compound, theory, estimated bandgap [eV]
G-phase Co16Zr6Ge7, ML-r2SCAN, 0.00